Estimates, from a fitted model

Columns: ML-estimated band gap [eV]; ML-estimated thermal conductivity [W/(m K)]; ML-estimated formation enthalpy [eV/atom]; ML-estimated highest Γ-point phonon frequency [cm⁻¹]
Ce2CaSe4 1.9 1.26 -2.23 221
Mg0.6Zn0.4S 4.3 4.37 -1.43 384
Ag1.97Ba6Sn5.03S16 2.0 0.64 -1.30 379
HfCuO3 2.7 4.06 -2.59 745
In1.4Ga0.6CuTe3.5 1.0 1.81 -0.37 200
CeK2F6 4.9 2.22 -3.62 485
Ag2BaSiSe4 1.8 0.469 -0.90 407
Cs0.04K0.96AuBr4 1.9 0.461 -0.85 259
LiBi2.4Nb0.6Cl2O4 3.0 0.86 -1.76 730
ScN3O9 4.7 2.36 -0.94 1675
Sc0.08Al0.92N 5.7 13.7 -1.66 807
KEuN4O12 3.3 1.98 -0.98 1548
Cu0.99Ni0.01WO4 2.4 3.81 -1.77 922
Cs2PbBr4.51Cl1.49 2.3 0.382 -1.41 236
Cd0.8In2.1Ag0.1S3.9O0.1 2.2 2.32 -0.76 383
HoAlO2.75Se0.25 5.1 4.17 -3.61 755
Zr2Se0.01N2S0.99 (#194) 2.9 11.2 -1.96 628
C0.7N0.3 3.3 30.6 0.33 2232
InP0.97Sb0.03 1.3 25.1 -0.34 322
AgScSrTe3 1.1 0.88 -1.25 198
SiBi0.3Ag0.7Te3 0.56 0.53 -0.18 466
Tl2SBr6 (#128) 2.1 0.52 -0.50 315
RbGaTe2 1.7 1.16 -0.83 226
Mg2YbAs2 1.1 3.57 -1.07 272